Estimates from a network trained on simulations for known or invented materials.

ML h-BN contacted by TiS2
functional: ML-r2SCAN+rVV10 with HSE06 band edges
remark: this method failed a lab check
n-type Schottky barrier height: 3.99 eV

ML MoSi2N4 contacted by RhTe2
functional: ML-r2SCAN+rVV10 with HSE06 band edges
remark: this method failed a lab check
n-type Schottky barrier height: 1.43 eV

ML MoSi2N4 contacted by VS2
functional: ML-r2SCAN+rVV10 with HSE06 band edges
remark: this method failed a lab check
n-type Schottky barrier height: 1.86 eV

ML MoSe2 contacted by Cd(0001)
functional: ML-r2SCAN+rVV10 with HSE06 band edges
remark: this method failed a lab check
n-type Schottky barrier height: 0.38 eV

ML GeSe contacted by Pt3Sn(111)
functional: ML-r2SCAN+rVV10 with HSE06 band edges
remark: this method failed a lab check
n-type Schottky barrier height: 1.09 eV

monolayer PtSe2 on Td-MoTe2
functional: ML-r2SCAN+rVV10 with HSE06 band edges
remark: this method failed a lab check
n-type Schottky barrier height: 0.81 eV

monolayer ZrNCl on Ti(10-11)
functional: ML-r2SCAN+rVV10 with HSE06 band edges
remark: this method failed a lab check
n-type Schottky barrier height: -0.27 eV

ML SnS2 contacted by TaC(100)
functional: ML-r2SCAN+rVV10 with HSE06 band edges
remark: this method failed a lab check
n-type Schottky barrier height: 0.14 eV

monolayer GaSe on Td-MoTe2
functional: ML-r2SCAN+rVV10 with HSE06 band edges
remark: this method failed a lab check
n-type Schottky barrier height: 1.35 eV

ML PtTe2 contacted by Sn(101)
functional: ML-r2SCAN+rVV10 with HSE06 band edges
remark: this method failed a lab check
n-type Schottky barrier height: 0.70 eV

ML phosphorene contacted by Pt(111)
functional: ML-r2SCAN+rVV10 with HSE06 band edges
remark: this method failed a lab check
n-type Schottky barrier height: 0.37 eV

ML BiOI contacted by As(0001)
functional: ML-r2SCAN+rVV10 with HSE06 band edges
remark: this method failed a lab check
n-type Schottky barrier height: -0.18 eV

monolayer MoSSe (Se side down) on Cu3Au(111)
functional: ML-r2SCAN+rVV10 with HSE06 band edges
remark: this method failed a lab check
n-type Schottky barrier height: 0.76 eV

ML SnS contacted by RhTe2
functional: ML-r2SCAN+rVV10 with HSE06 band edges
remark: this method failed a lab check
n-type Schottky barrier height: 1.53 eV

ML ZrS2 contacted by CoSi2(110)
functional: ML-r2SCAN+rVV10 with HSE06 band edges
remark: this method failed a lab check
n-type Schottky barrier height: 0.43 eV

ML GaS contacted by TiSe2
functional: ML-r2SCAN+rVV10 with HSE06 band edges
remark: this method failed a lab check
n-type Schottky barrier height: 1.86 eV